ML-r2SCAN+U shifted to the HSE06 gap predicts that AlCs2K2O5Zn [Cm, #8] has an absorption coefficient at 589 nm from direct transitions of 0.0 per μm.
ML-r2SCAN+rVV10 shifted to the HSE06 gap predicts that Ag2Cs5In2Li8P7 [P63/mmc, #194] has an absorption coefficient at 589 nm from direct transitions of 5.9 per μm.
ML-r2SCAN+U shifted to the HSE06 gap predicts that Ba3O9Ta2V [P-3m1, #164] has an absorption coefficient at 589 nm from direct transitions of 0.3 per μm.
ML-r2SCAN+rVV10 shifted to the HSE06 gap predicts that Ag2AsKSSe3 [Fmmm, #69] has an absorption coefficient at 589 nm from direct transitions of 6.2 per μm.
ML-r2SCAN+rVV10 shifted to the HSE06 gap gives N18H16Se2 [P-1] an absorption coefficient at 589 nm from direct transitions of 0.0 per μm.
ML-r2SCAN shifted to the HSE06 gap + spin-orbit coupling gives Bi2Mg6O9 [P-1, #2] an absorption coefficient at 589 nm from direct transitions of 0.0 per μm.
ML-r2SCAN shifted to the HSE06 gap predicts that BInSe2 [R-3m, #166] has an absorption coefficient at 589 nm from direct transitions of 4.1 per μm.
ML-r2SCAN shifted to the HSE06 gap gives AgC5Cs2GeN5S5 [Pmn21, #31] an absorption coefficient at 589 nm from direct transitions of 0.0 per μm.